Learned estimates of DFT results for known or invented materials (not first-principles results):

[ML-r2SCAN meta-GGA] Ca2PtGe (Amm2): plasma frequency = 3.68 eV
[an ML model of the study of adsorption in HSE06+D4 (starting from r²SCAN's structures)] Bi2Te3 (C2/m), (112) surface: adsorption energy of O by HSE06+D4 = 1.61 eV
[ML-HSE06 hybrid DFT] K9Ag3OsRu3Br32 (I4/mmm): predicted band gap = 0.48 eV
[ML-r²SCAN and r²SCAN+rVV10] BaCaAs2 (P-6m2): static dielectric constant = 12.4
[ML-r²SCAN+rVV10] amorphous Ge13S29Te58 (remark: a learned potential made the glass): Young's modulus = 18.4 GPa
[ML-r2SCAN meta-GGA] LaAlV2O8 (I-4m2) (remark: without LO-TO splitting): highest zone-center phonon frequency = 958 cm⁻¹
[ML-r²SCAN+rVV10] tetragonal CuAl2(110)/rhombohedral MoS2(0001) stack (remark: this method failed a lab check): work of separation = 0.59 J/m²
[ML-GW (G0W0@r²SCAN)] Hf3Mg3Al4Ga2N12 (Pc): predicted band gap = 4.47 eV